Surrogate-model predictions

Compound, System, Functional, "Binding energy Eb (neutral defects, positive means attraction) [eV]"
monoclinic hafnium oxide, P-Al pair (P_O–Al_Hf), surrogate HSE06, 3.36